formula  space group  case  theory  remark  result
Nb3Ge  Pm-3n  Nb and Ge on each other's sites, charge: 0  ML-r2SCAN  -  energy to exchange two nearby atoms 0.58 eV
Pm-3m TmMg(110) on Fm-3m CeO2(111)  -  -  ML-r²SCAN+rVV10 with HSE06 band edges  this method failed a lab check; 4f levels left out  electron barrier 0.71 eV
TcGaGe  Cmcm  -  ML-r2SCAN  -  mean electron effective mass 0.68 m_e
ZnMg2Ta2O8  C2/c  -  ML-r2SCAN  -  formation energy -2.88 eV/atom
VB2 on GaN(0001)  -  -  ML-r2SCAN  -  interface energy 1.79 J/m²
K6Sm3In2Sb3Te12S3  P21/c  -  ML-HSE06 with spin-orbit coupling  4f levels left out  predicted band gap 1.25 eV
GaTi4Te3  P63/mmc  -  ML-r2SCAN  -  phonon-limited resistivity at 300 K 74 μΩ cm
BrBiF6  R-3  (11-20) facet  ML-r2SCAN  -  ionization energy 8.26 eV
amorphous La35Sc29Si28Ta8 oxide  -  -  an ML model of a learned potential  -  density 4.90 g/cm³
Ge3Ir(MnO3)4  P-1  -  ML-r2SCAN  -  formation energy -1.75 eV/atom
Li5Cu2Fe5O12  Pbcm  -  ML-HSE06, on the structure from r²SCAN  -  electronic permittivity 4.80
K3LaO3  Imma  -  ML-r2SCAN  -  hole mass 3.4 m_e